Machine-learning estimates, not calculations

crystal; method; work of interfacial separation [J/m2]
film of P3_121 GeO2(10-10) on Pbcm PbO(100); surrogate r²SCAN+rVV10; 0.8
film of Pm-3m PbTiO3(110) on I-42d ZnGeAs2(110); surrogate r²SCAN+rVV10; 1.2